Estimates from a network trained on simulations for possibly hypothetical materials (not calculations):

the Al0.6875Ga0.3125Sb/Al0.75Ga0.25Sb heterojunction grown on CdSe(110) was studied in ML-HSE06 + SOC (remark: this method failed a lab check), where its valence band discontinuity ΔEv (positive if higher in Al0.6875Ga0.3125Sb) equals 0.03 eV. the CuZn(110)–C-ended Ti3AlC(001) interface was studied in ML-r2SCAN+rVV10 (remark: this method failed a lab check), where its reversible work per unit area to separate the interface into two free surfaces equals 2.78 J m⁻². As5 Ca4 Mn6 Sb1 Te6 (space group P4/mmm, tetragonal) was studied in ML-r2SCAN+rVV10, where its estimated energy gap equals 0.00 eV. Within ML-r2SCAN+rVV10, a cubic YN(100)/scheelite CaWO4(001) junction (remark: this method failed a lab check) is found to have a work per unit area to separate the interface into two free surfaces of 0.79 J m⁻². Within ML-DFT-r2SCAN, Au1 Bi2 Rh3 (space group Pbam, orthorhombic) is found to have a plasma energy of 3.12 eV. Within ML-DFT-r2SCAN, HfZr3Zn2Cu2Pt (space group Immm) is found to have a compression modulus of 138 GPa. A Ni atom occupying a Cu lattice site in Cu3 Nb1 Te4 (space group P-43m, cubic) was studied in ML-r2SCAN+rVV10 with HSE06 band edges (remark: further charges may be stable), where its acceptor ionization energy (0/-) equals 0.92 eV. BP(001) with a V3Sn overlayer was studied in ML-DFT-r2SCAN, where its interfacial energy γ equals 1.15 J m⁻². the Mg(0001)–YOF(0001) interface was studied in ML-r2SCAN+rVV10 with HSE06 band edges, where its φBn equals 1.80 eV. Within ML-DFT-HSE06, antisite P on the Zn sublattice in Cd2 Na1 P3 Zn2 (space group R-3m, rhombohedral) (remark: further charges may be stable) is found to have a donor level (+/0) above Ev of 0.70 eV. the (001) H2 K2 S1 Se1 surface (space group P1, triclinic) was studied in ML-BEEF-vdW, on RPBE's structures, where its ΔE_CO* (BEEF-vdW) equals -0.13 eV. Within ML-DFT-r2SCAN, Gd2 Sn1 Te2 (space group P63/mmc, hexagonal) is found to have a formation enthalpy of -1.28 eV per atom. an amorphous SiO2–HfO2 dielectric stack incorporating a layer of Ga–Mo–O with cation fractions of 75% Ga and 25% Mo was studied in ML-DFT-r2SCAN (remark: a learned potential made the glass; this method failed a lab check; the HfO2 is largely crystalline), where its ΔVt equals 0.092 V. amorphous Mo98W2 oxide was studied in ML-DFT-r2SCAN (remark: a learned potential made the glass), where its static k value equals 13.7. Within an ML model of a dielectric-dependent hybrid + SOC, PbSnO3/BaHf0.5Sn0.5O3 on LaInO3(001) (remark: this method failed a lab check) is found to have a conduction band discontinuity ΔEc (positive if higher in BaHf0.5Sn0.5O3) of 2.86 eV. Within ML-DFT-r2SCAN, amorphous Si37Ge8Se46S9 (remark: a learned potential made the glass) is found to have a static k value of 8.0. Within ML-DFT-HSE06, BaPbZn2F8 (space group I-4) is found to have an estimated energy gap of 6.45 eV. Pmn21 AgCu2PS4(010) on Fm-3m CdO(100) was studied in ML-r2SCAN+rVV10 (remark: this method failed a lab check), where its work per unit area to separate the interface into two free surfaces equals 0.58 J m⁻². Mo in the Al matrix (T = 850 K) was studied in ML-DFT-r2SCAN, where its ΔG_seg (bulk → GB) equals -0.33 eV. GaCuIn4 (space group P4/mmm) was studied in ML-DFT-r2SCAN, where its compression modulus equals 57 GPa. Within ML-DFT-HSE06, As6 Ga28 N1 P21 (space group R3c, rhombohedral) is found to have an estimated energy gap of 1.54 eV. Within ML-DFT-r2SCAN, Ga3 Nb1 (space group I4/mmm, tetragonal) is found to have a plasma energy of 2.04 eV. Within ML-DFT-r2SCAN, LiSn4Se8 (space group R3m) is found to have a plasma energy of 2.28 eV. Fe8 Sb1 (space group Pmm2, orthorhombic) was studied in ML-DFT-r2SCAN, where its plasma energy equals 4.33 eV. Within an ML model of a dielectric-dependent hybrid + SOC, the β-Ga2O3/β-Al1.5Ga0.5O3 heterojunction grown on β-Al0.25Ga1.75O3(−201) (remark: this method failed a lab check) is found to have a valence band discontinuity ΔEv (positive if higher in β-Ga2O3) of 0.37 eV. Within ML-RPBE, the (041) surface of U2Ru5In (space group Pbam) is found to have an energy of carbon adsorption with the revised Perdew–Burke–Ernzerhof (RPBE) functional of 1.66 eV. Within ML-DFT-r2SCAN, a-SnO2-In2O3-MgO (24.4 mol% MgO and 22 mol% In2O3, balance SnO2) (remark: a learned potential made the glass) is found to have a static k value of 14.7. Bi1 Cl2 Dy1 I4 (space group R-3, rhombohedral) was studied in ML-r2SCAN+rVV10, where its hole effective mass equals 2.38 m_0. HfO2 covered by crystalline InC, with 7 interfacial O atoms per nm² was studied in ML-DFT-r2SCAN (remark: a learned potential made the glass; this method failed a lab check), where its Φm,eff equals 4.55 eV. Within ML-HSE06 + SOC, In0.125Al0.25Ga0.625Sb/In0.3125Ga0.6875As0.3125Sb0.6875 on InP(110) (remark: this method failed a lab check) is found to have a conduction band discontinuity ΔEc (positive if higher in In0.3125Ga0.6875As0.3125Sb0.6875) of -0.22 eV. Within ML-r2SCAN+rVV10, Bi2 Cl9 Cs2 Rb1 (space group P321, trigonal) is found to have an estimated energy gap of 3.42 eV. a hexagonal NbN(10-10) contact on cubic LiCl(100) was studied in ML-r2SCAN+rVV10 with HSE06 band edges (remark: this method failed a lab check), where its φBn equals 5.44 eV.